Estimated by a model fitted to DFT

[ML-estimated r²SCAN+rVV10] fcc Co (100) on top of orthorhombic BaNb2O6 (010) (remark: this method failed a lab check: work of separation): interfacial work of separation = 0.8 J/m2
[ML-estimated r²SCAN+rVV10] rhombohedral ZnSnO3 (11-20) on top of cubic SiGe (110): interfacial work of separation = 2.59 J/m2